{"formula": "Ba6La2Sc4O15", "sg": "Cc", "xc": "ML-r2SCAN", "static dielectric constant": 29}
{"formula": "LiCl", "sg": "P41", "xc": "ML-r²SCAN and r²SCAN+rVV10", "static dielectric constant": 5.7}
{"formula": "CsCdH5F8", "sg": "Fddd", "xc": "ML-r2SCAN", "static dielectric constant": 6.0}
{"formula": "Ti3C7O20", "sg": "Cmmm", "xc": "ML-r2SCAN", "static dielectric constant": 13}
{"formula": "FeCr2S4", "sg": "C2/m", "xc": "ML-r²SCAN+U and PBEsol+U", "static dielectric constant": 18}
{"formula": "C13H10BrN5O8", "sg": "P1", "xc": "ML-r²SCAN+rVV10", "static dielectric constant": 4.8}
{"formula": "PtZrF6", "sg": "R-3", "xc": "ML-r²SCAN+U and HSE06", "static dielectric constant": 5.9}
{"formula": "FeP4O12", "sg": "C2/c", "xc": "ML-r²SCAN+U and HSE06", "static dielectric constant": 8}
{"formula": "Cu2HfS3", "sg": "P21212", "xc": "ML-r²SCAN and r²SCAN+rVV10", "static dielectric constant": 15}
{"formula": "BaV10O17", "sg": "C2/c", "xc": "ML-r²SCAN+U and HSE06", "static dielectric constant": 20}
{"formula": "Mg30TiVO32", "sg": "Cm", "xc": "ML-r²SCAN+U and HSE06", "static dielectric constant": 10}
{"formula": "AuIrS2", "sg": "R-3m", "xc": "ML-r2SCAN", "static dielectric constant": 11}
{"formula": "CuNi2B6F24", "sg": "I4cm", "xc": "ML-r²SCAN and r²SCAN+rVV10", "static dielectric constant": 4.0}
{"formula": "Tl3Ge3Bi3S5", "sg": "Cc", "xc": "ML-r²SCAN and r²SCAN+rVV10", "static dielectric constant": 38}
{"formula": "LiCa2ReO6", "sg": "Fm-3m", "xc": "ML-r2SCAN", "static dielectric constant": 31}
{"formula": "Li3GaH6", "sg": "P31c", "xc": "ML-r2SCAN", "static dielectric constant": 9}
{"formula": "Sr2ZnO3", "sg": "Fddd", "xc": "ML-r2SCAN", "static dielectric constant": 15}
{"formula": "Mg2SiO4", "sg": "Imma", "xc": "ML-r2SCAN", "static dielectric constant": 8}
{"formula": "BaV2O6", "sg": "C222", "xc": "ML-r²SCAN+U and HSE06", "static dielectric constant": 11}
{"formula": "Mn7V7Ni12O32", "sg": "P21/c", "xc": "ML-r²SCAN+U and HSE06", "static dielectric constant": 14}
{"formula": "K8Cd3B4O13", "sg": "P42/mnm", "xc": "ML-B3LYP", "static dielectric constant": 8}
{"formula": "Na4In3CuTe7", "sg": "Pbca", "xc": "ML-r²SCAN+rVV10", "static dielectric constant": 13}
{"formula": "Ra3P2S8", "sg": "P-3m1", "xc": "ML-r²SCAN and r²SCAN+rVV10", "static dielectric constant": 10}
{"formula": "Ca4ZnMnSi4O14", "sg": "P-4", "xc": "ML-r²SCAN+U and HSE06", "static dielectric constant": 12}
{"formula": "CaTiO3", "sg": "R3m", "xc": "ML-r²SCANh", "static dielectric constant": 63}
{"formula": "Sr2ZnP2", "sg": "P3m1", "xc": "ML-r2SCAN", "static dielectric constant": 17}
{"formula": "Ba2Nb2O7", "sg": "Cmc21", "xc": "ML-r2SCAN", "static dielectric constant": 56}
{"formula": "YInTe2", "sg": "P63/mmc", "xc": "ML-r²SCAN and r²SCAN+rVV10", "static dielectric constant": 28}
{"formula": "Al2Zr2O7", "sg": "C2/c", "xc": "ML-r2SCAN", "static dielectric constant": 10}
{"formula": "ScAl8B7N16", "sg": "P3m1", "xc": "ML-B3LYP", "static dielectric constant": 8}
{"formula": "Na3YGa2F12", "sg": "Pnnm", "xc": "ML-r²SCAN0", "static dielectric constant": 6.5}
{"formula": "SrHg3MoW3O16", "sg": "P21/c", "xc": "ML-r2SCAN", "static dielectric constant": 16}